Machine-learning estimates, not calculations

BN in F-43m, Ca migration by the interstitial mechanism, zinc-blende, charge +2; ML-estimated r2SCAN; migration barrier: 2.14 eV
BeO in P63mc, interstitial vanadium diffusion, wurtzite, 1+ charge state; surrogate r2SCAN; migration barrier: 1.66 eV
C in Fd-3m, Ga migration by the interstitial mechanism, diamond-cubic, charge +3; estimated r2SCAN; migration barrier: 2.43 eV
GaAs, interstitial carbon diffusion, 2- charge state; ML-HSE06; migration barrier: 1.1 eV
SiC in F-43m, diffusion of carbon-site arsenic via carbon vacancies, 3C, 2- charge state; surrogate HSE06; migration barrier: 4.11 eV
GaP in F-43m, Mo migration by the vacancy mechanism, zinc-blende, on Ga's site, paired with a vacancy of Ga, charge 0; estimated r2SCAN; migration barrier: 2.33 eV
SrTiO3 in I4/mcm, interstitial tungsten diffusion, tetragonal, 4+ charge state; ML-r2SCAN; migration barrier: 2.73 eV
ZnTe in F-43m, W migration by the interstitial mechanism, zinc-blende, charge +4; estimated r2SCAN; migration barrier: 1.48 eV
SnO in P4/nmm, interstitial germanium diffusion, tetragonal, 2+ charge state; estimated r2SCAN; migration barrier: 0.88 eV
HfO2 in Pca21, interstitial iron diffusion, polar orthorhombic, 3+ charge state; ML-r2SCAN; migration barrier: 2.86 eV
TaN in P-6m2, diffusion of nitrogen-site indium via nitrogen vacancies, WC-type; ML-r2SCAN; migration barrier: 5.43 eV
ZrO2 in P21/c, interstitial rhenium diffusion, monoclinic, neutral charge state; estimated r2SCAN; migration barrier: 2.73 eV